Estimates, from a fitted model

For each compound: ML-estimated band gap [eV]; ML-estimated Young's modulus [GPa]; ML-estimated formation enthalpy per atom [eV per atom]; ML-estimated shear modulus [gigapascals]
B₀.₁In₀.₉AgSe₂ | 1.42 38.6 -0.43 14.1
VLiK₂S₄ | 2.19 21.6 -1.3 8.6
Ga₀.₅₆Sb₁.₄₄Te₀.₀₁₅ | 0.51 68 -0.13 26.7
InP₀.₉₂Sb₀.₀₈ | 1.17 81 -0.33 32.3
SrHo2SnO5 | 3.42 142 -3.2 58
SnSmRbS₄ | 2.54 35.5 -1.5 14.2
Li6H4S3NBr | 4.27 35.9 -1.0 14.6
Ge₀.₁₆Sn₀.₈₄S (space group Pnma, No. 62) | 1.25 46.8 -0.49 20.1
SmTi₂YbO₈ | 3.65 219 -3.5 82
CoCaO | 1.20 142 -1.8 56
CuIn₂P₀.₉₇Ba₀.₀₃S₂ | 1.30 70 -0.55 27.1
Cd₂SbN₃ (space group P6₃mc, No. 186) | 1.06 119 0.21 45.9
CdRb₄P₂ | 1.37 18.7 -0.44 7.2
TmPSe | 0.96 124 -1.6 51
ZrNdLiO₄ | 5.15 159 -3.5 64
Mn₀.₉Ge₀.₁Se | 2.32 53 -0.75 20.7
Sr₂BaO₆H₆ | 5.70 50 -2.0 20.2
Ba2SO5 (space group Pnma) | 5.66 67 -2.7 26.4
AgGa₀.₉Al₀.₁O₂ | 2.62 129 -1.5 48.6
AgSbBaSe₃ | 1.57 43.3 -0.9 16.9
K₅GeAs₃ | 1.08 23.8 -0.54 9.3
K2NbLiS4 | 3.03 21.6 -1.4 8.5
Ba2NCl (space group R-3m) | 1.98 54 -1.6 20.5
Zn₀.₉₄Fe₀.₀₁Cr₀.₀₅O₀.₉Te₀.₁ | 2.55 106 -1.7 40.0